A fitted model's guesses for real and hypothetical materials (not simulated directly).

Calculations on Al1 Pd1 Pt1 in Pnma with ML-DFT-PBEsol yield a bulk resistivity at room temperature of 13.5 μΩ·cm.